Estimated by a model fitted to DFT

With ML-HSE06, we obtain for the nearest-neighbour pair of O on the N sublattice and substitutional Sn on the B site in h-BN [P63/mmc] (remark: shallow levels aren't counted) a distance of the +2/+1 level below the conduction band of 4.23 eV. Calculations on the C_Si substitutional defect paired with the Au_Ge substitutional defect at nearest-neighbour distance in zinc-blende SiGe (an ordered alloy) with ML-estimated HSE06 (remark: shallow levels aren't counted) yield a 0/-1 ionization level above the VBM of 0.36 eV. Calculations on the Cd_Al-Mg_Al pair in α-Al2O3 with estimated HSE06 yield a binding energy of the 0 complex of 0.47 eV. With ML-estimated HSE06, we obtain for substitutional Zr on the Hf site with Al occupying one Si site as its nearest neighbour in hafnon, HfSiO4 a pair binding energy at total charge +1 of 0.07 eV. Calculations on Re on the Sr sublattice directly beside Zn substituting for Ti in tetragonal SrTiO3 with ML-estimated HSE06 yield a reaction energy gain for Re_Sr(+1) + Zn_Ti(-2) → Re_Sr–Zn_Ti(-1) of 0.23 eV. With estimated HSE06, we obtain for interstitial Cu beside Cd in place of one Hf atom in monoclinic HfO2 [P21/c] (remark: shallow levels aren't counted) a thermodynamic +1/0 level above the valence band of 1.12 eV. With ML-HSE06, we obtain for Sn on Si's site next to Zr on Si's site in beta-Si3N4 [P63/m] an energy lowering upon pairing, Sn_Si(0) + Zr_Si(0) + h⁺ → Sn_Si–Zr_Si(+1) of -0.09 eV. With surrogate HSE06, we obtain for C on O's site next to Na on Si's site in orthorhombic Si2N2O a pair binding energy for a Fermi level at the conduction band's bottom of -3.04 eV. Calculations on interstitial As atoms [+5] in SnO [P4/nmm] (tetragonal) with ML-estimated r2SCAN yield an activation energy for migration of 1.37 eV. With ML-HSE06, we obtain for Zn at a site normally held by Ga as a nearest neighbour of substitutional Sc on the Ga site in beta-Ga2O3 [C2/m] a reaction energy gain for Sc_Ga(0) + Zn_Ga(-1) → Sc_Ga–Zn_Ga(-1) of 0.06 eV. With surrogate HSE06, we obtain for substitutional Ge on the Hf site next to interstitial O in HfZrO4 [Pc] (an ordered alloy) a complex binding energy, Ge_Hf(0) + O_i(0) → Ge_Hf–O_i(0) of 0.53 eV. With estimated HSE, we obtain for vanadium in an interstitial position paired with fluorine in an interstitial position in Si a pairing energy for (F(i)-vanadium(i))^{••} from F(i)^{•} + vanadium(i)^{•} (positive means attraction) of 0.42 eV. Calculations on a silicon atom occupying a gallium site next to interstitial manganese in zinc-blende GaAs with ML-HSE06 (remark: shallow levels aren't counted) yield a transition level above valence band (+2/+1) of 0.52 eV. With ML-HSE06, we obtain for the 1NN complex of Li at an interstitial site with Cl substituting for O in wurtzite ZnO a binding energy of the neutral pair of -0.43 eV. With ML-predicted HSE06, we obtain for a complex of a Be atom occupying a Ga site and Nb replacing a Zn atom in InGaZnO4 [P2/m] (an ordered alloy) a pair binding energy at total charge +1 of 0.9 eV. Calculations on the As-on-C substitution in the first coordination shell of the Zn-on-C substitution in C [Fd-3m] with ML-estimated HSE06 yield a neutral complex dissociation energy of 5.16 eV.